| crystal | theory | specific interface energy γi [J m⁻²] |
|---|---|---|
| IrTe₂ contact to InAlP₂ (001) | ML-r²SCAN | 0.65 |
| ZrPt₃ contact to InGaP₂ (001) | ML-r²SCAN | 0.79 |